Task: estimate the ML-r2SCAN+rVV10 with HSE06 band edges result for S-site Cl in rhombohedral Dy1 K1 S2 (space group No. 166) (remark: further charges may be stable; 4f levels left out).
Answer: transition level above valence band (+1/0) 3.2 eV

Task: estimate the ML-HSE result for Sb on Ga's site in CdGaON (space group Pca21) (remark: further charges may be stable).
Answer: transition level above valence band (+1/0) 1.6 eV

Q: What does ML-DD-RSH-CAM give for an O vacancy in tetragonal Ag2 Mo1 O5 (space group No. 88) (remark: further charges may be stable)?
A: The transition level above valence band (+1/0) is 1.4 eV.

Task: estimate the ML-DD-RSH-CAM result for As vacancy in Mg2BiO2(AsO4) (space group Cmc21) (remark: further charges may be stable).
Answer: transition level above valence band (+1/0) 2.2 eV

Q: What does ML-DD-RSH-CAM give for a Ca antisite on the In site in monoclinic Ca1 F5 In1 (space group No. 15) (remark: further charges may be stable)?
A: The transition level above valence band (+1/0) is 2.2 eV.

Q: What does ML-r2SCAN+rVV10 with HSE06 band edges give for a Cd antisite on the Ag site in monoclinic Ag3 Al1 Cd6 In2 S8 Te4 (space group No. 11) (remark: further charges may be stable)?
A: The transition level above valence band (+1/0) is 1.4 eV.

Q: What does ML-DD-RSH-CAM give for a Sb antisite on the Zn site in chalcopyrite ZnSiSb₂ (remark: further charges may be stable)?
A: The transition level above valence band (+1/0) is 0.9 eV.

Task: estimate the ML-DD-RSH-CAM result for Mg-site Li in monoclinic Mg3 S1 Se2 (space group No. 9) (remark: further charges may be stable).
Answer: transition level above valence band (+1/0) 0.6 eV